Values estimated by a neural network

ZrNi3S2O3 in P4/mmm was studied in ML-r²SCAN+U, where its heat of formation equals -1.5 eV atom⁻¹.